Machine-learning estimates, not calculations

Task: estimate the ML-r2SCAN result for N(i) [-3] in polar orthorhombic HfO2.
Answer: migration energy 1.3 eV

Task: estimate the surrogate HSE06 result for the As-on-C substitution in the first coordination shell of an interstitial F atom in 4H-SiC.
Answer: binding energy evaluated at mid-gap 0.64 eV